{"compound": "crystalline Tc3Al/SiO2 interface", "method": "ML-r2SCAN", "remark": "a learned potential made the glass", "unrelaxed work of separation [J m⁻²]": 1.05}
{"compound": "Ru on 3C-SiC(110)", "method": "ML-r2SCAN", "energy per unit interface area [J m⁻²]": 2.31}